A fitted model's guesses.

cubic PbSi₃Te₄ [Pm3̄m, cubic], silicon vacancy hopping, ion charge: 2, path: the easiest by ML-r²SCAN+rVV10 on a learned potential's paths → migration energy 1.32 eV
hexagonal CuSrAs [P6₃/mmc, hexagonal], oxygen substituting for arsenic by ML-HSE (remark: further charges may be stable) → donor level (+/0) above E_v 0.12 eV
monoclinic CdCu₂SiSe₂S₂ [C2, monoclinic], phosphorus substituting for selenium by ML-DD-RSH-CAM (remark: further charges may be stable) → acceptor level (0/-) above E_v 1.13 eV
rhombohedral Be₃Au(101̄4) slab [R3̄m, rhombohedral] by ML-r²SCAN → r2SCAN-calculated adsorption energy E_ads for OOH 2.25 eV